Estimated by a model fitted to DFT

Formula & Symmetry & System & Theory & Remark & Result \\
\hline
4H-SiC & P63mc & complex of the Ni-on-C substitution and interstitial F at nearest-neighbour separation & ML-HSE06 & - & binding energy (positive if they attract) (between neutral defects) 2.8 eV \\
α-Al2O3 & R-3c & single Sr atom replacing Al next to the Ca_Al substitutional defect & ML-estimated HSE06 & shallow levels aren't counted & transition level above valence band (-1/-2) 1.93 eV \\
wurtzite AlN & - & complex of barium at an aluminum site and a tin atom occupying an aluminum site & ML-estimated HSE06 & - & association energy for Ba_Al(-1) + Sn_Al(+1) → Ba_Al–Sn_Al(0) 0.57 eV \\
cubic In2O3 & - & one Se atom in place of a host O atom as a nearest neighbour of one Sb atom in place of a host In atom & ML-predicted HSE06 & - & pair binding energy at total charge +6 -2.28 eV \\
m-ZrO2 & - & Zn on the Zr sublattice adjacent to the Sn-on-Zr substitution & ML-predicted HSE06 & shallow levels aren't counted & E(+1/0) − E_VBM 0.59 eV \\
bulk hexagonal BN & - & Mg_B substitutional defect paired with In substituting for B at nearest-neighbour distance & ML-estimated HSE06 & shallow levels aren't counted & (+1/0) level measured from the valence band maximum 1.39 eV \\
monoclinic HfO2 & - & Na_Hf-Sn_Hf pair & ML-estimated HSE06 & - & charge-neutral pair binding energy 0.31 eV \\
anatase TiO2 & - & Sr_Ti substitution beside Na substituting for Ti & ML-HSE06 & - & fixed-charge binding energy (q = -5) -0.46 eV \\
diamond cubic Si & Fd-3m & vanadium (V, which isn't a vacancy) on Si's site next to interstitial Si & ML-estimated HSE & - & pair binding energy ($\mathrm{vanadium_{Si}}^{-1}$ + $\mathrm{Si_{i}}^{0}$ → ($\mathrm{vanadium_{Si}}$-$\mathrm{Si_{i}}$)$^{-1}$, positive if bound) 2.06 eV \\
hafnon, HfSiO4 & - & I_O-Sc_Hf complex & estimated HSE06 & - & binding energy of the complex formed via I_O(-1) + Sc_Hf(-1) → I_O–Sc_Hf(-2) 0.08 eV \\
wurtzite GaN & - & Zr in interstitial configuration carrying total charge +3 & estimated HSE06 & - & migration energy 1.73 eV \\
β-Ga2O3 & C2/m & Te at an O site paired with Zn in place of one Ga atom & estimated HSE06 & shallow levels aren't counted & transition level for +1/-1 relative to the VBM 2.13 eV \\
zinc-blende GaAs & - & Sn-on-Ga substitution directly beside one Ge atom in place of a host Ga atom & ML-predicted HSE06 & - & binding energy of the complex formed via Ge_Ga(+1) + Sn_Ga(+1) → Ge_Ga–Sn_Ga(+2) -0.28 eV \\
LiTaO3 & R3c & Re_int carrying total charge +3, rhombohedral & ML-predicted r2SCAN & - & migration barrier 2.32 eV \\
diamond & - & Zr occupying one C site as a nearest neighbour of a single P atom replacing C & ML-estimated HSE06 & - & binding energy (positive if they attract) (Fermi level at the conduction band's bottom) -0.38 eV \\
SiGe, ordered as zinc blende (the real alloy is random) & - & C on interstitial sites with charge -2 & ML-r2SCAN & - & hopping barrier for long-range diffusion 0.96 eV \\